Approximate values: calculated results with some random noise added.

Question: For helium interstitial migration in LAO (LaAlO$_{3}$) (No. 167, rhombohedral, neutral), what is the 3D migration energy barrier E$_{m}$ in approximate HSE06? Answer: about 0.5 eV.
If you need the binding energy of the complex (> 0 is attractive) for neutral pair from neutral constituents for oxygen-site sulfur complexed with oxygen-site sulfur in monoclinic hafnia (No. 14) (remark: a level of S_O–S_O may be missing), approximate HSE06 gives 0.72 eV.
The approximate r2SCAN+rVV10 prediction for the work of separation W$_{sep}$ of Ag$_{2}$F (01$\bar{1}$1) [P$\bar{3}$m1] on top of Cu$_{2}$SiS$_{3}$ (010) [Cc] (remark: this method failed a lab check: work of separation) is 1.13 J/m^2.
The value we adopt for the approximate HSE06 binding energy of the complex (> 0 is attractive) for neutral pair from neutral constituents of the bismuth–vacancy pair (E center) in diamond cubic silicon (No. 227) is about 2.4 eV.
